Estimates for ideal, clean interfaces

| Crystal | Functional | Remark | Result |
|---|---|---|---|
| Nb$_6$C$_5$ (11$\bar{1}$) (C2/m)/HfO$_2$ (101) (P4$_2$/nmc) junction | ML-estimated r2SCAN+rVV10 | this method failed a lab check: work of separation | separation work 2.02 J m-2 |
| P63/mcm Ta5N6(0001) on P-3m1 TiS2(0001) | ML-estimated r2SCAN+rVV10 | this method failed a lab check: work of separation | separation work 2.43 J m-2 |
| P63/mmc Ru(10-10) on P-3m1 MgO2H2(0001) | ML-estimated r2SCAN+rVV10 | this method failed a lab check: work of separation | separation work 0.55 J m-2 |
| LiPd (0001) (P$\bar{6}$m2)/Ca$_2$AsI (10$\bar{1}$4) (R$\bar{3}$m) junction | ML-estimated r2SCAN+rVV10 | this method failed a lab check: work of separation | separation work 1.29 J m-2 |
| SiO$_2$ (110) (rutile structure) covered by TiAl (101) | ML-estimated r2SCAN+rVV10 | this method failed a lab check: a work of adhesion's change between two substrates | ideal work of separation (W$_{sep}$) 1.39 J m-2 |
| Pd$_2$Ge (11$\bar{2}$1) (P$\bar{6}$2m)/MoO$_2$ (10$\bar{1}$) (P2$_1$/c) junction | ML-estimated r2SCAN+rVV10 | - | separation work 1.21 J m-2 |
| Ca (111) (Fm$\bar{3}$m)/PbI$_2$ (0001) (P6$_3$mc) junction | ML-estimated r2SCAN+rVV10 | this method failed a lab check: work of separation | separation work 0.98 J m-2 |
| TiIr$_3$ (110) (Pm$\bar{3}$m)/YMg (110) (Pm$\bar{3}$m) junction | ML-estimated r2SCAN+rVV10 | - | separation work 4.69 J m-2 |
| Pnma Ir2Si(001) on P63/m Si3N4(10-10) | ML-estimated r2SCAN+rVV10 | this method failed a lab check: work of separation | separation work 2.64 J m-2 |
| SrF$_2$ (111) (fluorite type) covered by Pb (111) | ML-estimated r2SCAN+rVV10 | this method failed a lab check: a work of adhesion's change between two substrates | ideal work of separation (W$_{sep}$) 0.25 J m-2 |
| InTe (100) (Fm$\bar{3}$m)/LaGa$_2$ (0001) (P6/mmm) junction | ML-estimated r2SCAN+rVV10 | - | separation work 1.99 J m-2 |
| Fm-3m ZrN(100) on I4/mcm TlInSe2(110) | ML-estimated r2SCAN+rVV10 | this method failed a lab check: work of separation | separation work 1.29 J m-2 |
| ScAl$_3$ (100) (Pm$\bar{3}$m)/Ni (110) (Fm$\bar{3}$m) junction | ML-estimated r2SCAN+rVV10 | - | separation work 4.51 J m-2 |
| CdTe (100) (F$\bar{4}$3m)/RbCaF$_3$ (100) (Pm$\bar{3}$m) junction | ML-estimated r2SCAN+rVV10 | - | separation work 0.5 J m-2 |
| Mo$_3$Ga (100) (Pm$\bar{3}$n)/YZn (110) (Pm$\bar{3}$m) junction | ML-estimated r2SCAN+rVV10 | - | separation work 3.3 J m-2 |
| Cd(0001) on Al2SiO5(001) (andalusite structure) | ML-estimated r2SCAN+rVV10 | this method failed a lab check: a work of adhesion's change between two substrates | ideal work of separation (W$_{sep}$) 0.52 J m-2 |
| TiRu (110) (Pm$\bar{3}$m)/V$_3$Sb (110) (Pm$\bar{3}$n) junction | ML-estimated r2SCAN+rVV10 | - | separation work 4.66 J m-2 |
| AuSn (10$\bar{1}$1) (P6$_3$/mmc)/TaO$_2$ (110) (P4$_2$/mnm) junction | ML-estimated r2SCAN+rVV10 | - | separation work 1.23 J m-2 |
| P63/mmc Ti(10-11) on Fm-3m BaO(100) | ML-estimated r2SCAN+rVV10 | this method failed a lab check: work of separation | separation work 1.91 J m-2 |
| R-3m NaInSe2(11-20) on Cmc21 BaMgF4(010) | ML-estimated r2SCAN+rVV10 | - | separation work 0.57 J m-2 |
| Zr (0001) (P6$_3$/mmc)/NiS (10$\bar{1}$1) (R3m) junction | ML-estimated r2SCAN+rVV10 | - | separation work 4.28 J m-2 |
| Fe (110) (Im$\bar{3}$m)/YPt$_2$ (111) (Fd$\bar{3}$m) junction | ML-estimated r2SCAN+rVV10 | - | separation work 3.65 J m-2 |
| HoTe (100) (Fm$\bar{3}$m)/GaO$_2$H (100) (Pnma) junction | ML-estimated r2SCAN+rVV10 | this method failed a lab check: work of separation | separation work 0.74 J m-2 |
| Ag (100) (Fm$\bar{3}$m)/Mo$_3$Ga (111) (Pm$\bar{3}$n) junction | ML-estimated r2SCAN+rVV10 | - | separation work 2.68 J m-2 |